Rough figures, taken from calculations and perturbed at random

Cr migration by the interstitial mechanism in GaSb (F-43m) (zinc-blende, charge +1, unpaired electrons: 5) was studied in approximate HSE06 hybrid DFT, where its migration barrier (in all three dimensions) equals 0.93 eV.
Diffusion of Zn-site Ca via Zn vacancies in zincblende zinc sulfide (2- charge state) was studied in approximate HSE06 hybrid DFT (remark: The r2SCAN search in 216 sites also met a path whose top is at only about 1.3 eV), where its migration barrier (in all three dimensions) equals 1.62 eV.
Within approximate r2SCAN meta-GGA, Co migration by the interstitial mechanism in WS2 (P63/mmc) (bulk 2H, charge 0, unpaired electrons: 1) is found to have a migration barrier (within the (0 0 1) plane) of 1.25 eV.
Within approximate r2SCAN meta-GGA, diffusion of Si-site As via Si vacancies in C54 titanium disilicide is found to have a migration barrier (along [3 -1 0]) of 0.84 eV.